Machine-learning estimates for real and hypothetical materials (not calculations).

| crystal | theory | interface energy [J/m²] |
|---|---|---|
| zirconium digermanide/boron phosphide (110) interface | ML-r2SCAN meta-GGA | 1.3 |
| lanthanum tristannide/boron arsenide (110) interface | ML-r2SCAN meta-GGA | 0.5 |
| Pt3Si/aluminum antimonide (001) interface | ML-r2SCAN meta-GGA | -0.5 |
| aluminum/gallium phosphide (110) interface | ML-r2SCAN meta-GGA | 0.5 |
| LaIr5/germanium(110) interface | ML-r2SCAN meta-GGA | -0.8 |
| TaNi2Ga/diamond(001) interface | ML-r2SCAN meta-GGA | 3.9 |
| MgIn/InGaP2(001) interface | ML-r2SCAN meta-GGA | 0.2 |
| Hf3Si2/AlGaAs2(001) interface | ML-r2SCAN meta-GGA | 0.6 |
| LaPt2/InGaAs2(110) interface | ML-r2SCAN meta-GGA | 0.2 |
| MgEr on AlGaAs2(110) | ML-r2SCAN meta-GGA | -1.5 |
| TaMoN/CdZnTe2(001) interface | ML-r2SCAN meta-GGA | 0.4 |
| Nb3Te/β-Ga2O3(001) interface | ML-r2SCAN meta-GGA | -0.6 |
| MgCu2/boron phosphide (001) interface | ML-r2SCAN meta-GGA | 0.9 |
| Be5Au/gallium arsenide (110) interface | ML-r2SCAN meta-GGA | 1.1 |
| nickel monoaluminide/silicon(110) interface, with Zn segregation | ML-r2SCAN meta-GGA | 1.1 |
| scandium antimonide/4H-SiC(000-1) interface | ML-r2SCAN meta-GGA | 1.7 |
| vanadium monoboride/β-Ga2O3(010) interface | ML-r2SCAN meta-GGA | 2.4 |
| Li on β-Ga2O3(001) | ML-r2SCAN meta-GGA | -5.7 |
| beryllium/6H-SiC(000-1) interface | ML-r2SCAN meta-GGA | 2.1 |
| ScGa2/cadmium sulfide (10-10) interface | ML-r2SCAN meta-GGA | -0.3 |
| WC on AlSb(001) | ML-r2SCAN meta-GGA | 2.5 |
| Au2Bi/aluminum nitride (10-10) interface | ML-r2SCAN meta-GGA | 1.7 |
| ZrAg on CdSe(10-10) | ML-r2SCAN meta-GGA | -0.6 |
| palladium silicide/Cd2SeTe(110) interface | ML-r2SCAN meta-GGA | 0.9 |
| Zr2Cu on GaP(001) | ML-r2SCAN meta-GGA | -1.2 |
| V3Pd/6H-SiC(0001) interface | ML-r2SCAN meta-GGA | 1.4 |
| zirconium tritelluride/silicon(001) interface, with Ge segregation | ML-r2SCAN meta-GGA | 0.7 |
| titanium trialuminide/indium phosphide (001) interface | ML-r2SCAN meta-GGA | 0.7 |
| molybdenum/c-BN(110) interface | ML-r2SCAN meta-GGA | 3.9 |
| MgAu/cadmium selenide (0001) interface | ML-r2SCAN meta-GGA | -0.1 |
| YIn3/beryllium telluride (001) interface | ML-r2SCAN meta-GGA | -0.1 |
| Ti3Au/c-BN(001) interface | ML-r2SCAN meta-GGA | 2.5 |